Surrogate-model predictions

[ML-estimated HSE06] zinc-blende AlAs, substitutional Ag on the Al sublattice paired with P replacing an Al atom: binding energy (positive if they attract) (Ag_Al(-2) + P_Al(0) → Ag_Al–P_Al(-2)) = 0.34 eV
[surrogate HSE06] alpha-quartz SiO2, Fe at an interstitial site as a nearest neighbour of P on the Si sublattice: fixed-charge binding energy for P_Si(+1) + Fe_i(+1) → P_Si–Fe_i(+2) = -1.3 eV
[ML-estimated HSE06] wurtzite ZnO, Nb on Zn's site next to interstitial Zn: neutral binding energy = 0.14 eV
[surrogate HSE06] monoclinic ZrO2, complex of a B atom occupying a Zr site and a F_O substitution: energy gain upon B_Zr(+1) + F_O(+1) → B_Zr–F_O(+2) = 0.4 eV
[surrogate HSE06] zinc-blende InP in F-43m, Sn at an In site paired with Sr in place of one In atom: binding energy with the Fermi level at the valence band's top = 0.22 eV
[estimated HSE06] 4H-SiC, F on Si's site next to P on C's site: charge-conserving binding energy for F_Si(-2) + P_C(+1) → F_Si–P_C(-1) = 3.09 eV
[ML-predicted HSE06] hexagonal La2O3, Be at a site normally held by La directly beside a single Lu atom replacing La: binding energy (positive if they attract) (Be_La(-3) + Lu_La(0) → Be_La–Lu_La(-3)) = 0.2 eV
[ML-predicted HSE06] θ-Al2O3, extra K atom between lattice sites directly beside Ta on the Al sublattice: binding energy (positive if they attract) (Ta_Al(0) + K_i(+1) → Ta_Al–K_i(+1)) = 0.42 eV
[ML-HSE06] diamond cubic Si, interstitial N next to interstitial Si: binding energy of the +1 complex = 3.5 eV
[ML-HSE06] molybdenite (MoS2) in P63/mmc, C on Mo's site next to Si on S's site: defect-pair binding energy for C_Mo(0) + Si_S(0) → C_Mo–Si_S(0) = 1.69 eV
[estimated HSE06] 2H-AlN, complex of substitutional carbon on the nitrogen sublattice and nitrogen at an aluminum site: pair binding energy (C_N(+1) + N_Al(+2) + h⁺ → C_N–N_Al(+4)) = 2.46 eV
[ML-estimated HSE06] monoclinic HfO2 in P21/c, S on O's site next to interstitial vanadium (V, which isn't a vacancy): E_b for neutral defects (positive = bound) = 0.5 eV